A fitted model's guesses for possibly hypothetical materials.

ML-r²SCAN run on Mn₄Al₆SnW₃ (P4/nmm, tetragonal) finished: formation energy = -0.1 eV per atom
ML-r²SCAN run on Na3SiO4 (Fd-3m) finished: formation energy = -2.1 eV per atom